Estimates, from a fitted model

Lab notebook, p. 12: Ti3Ni4Sb4, ML-estimated Debye θ = 310 K
Lab notebook, p. 12: SrMn0.7In0.3Ge (P-6m2), ML-estimated Debye θ = 260 K
Lab notebook, p. 12: LaNi3As, ML-estimated Debye θ = 320 K
Lab notebook, p. 12: HoPt0.91Zn1.09, ML-estimated Debye θ = 230 K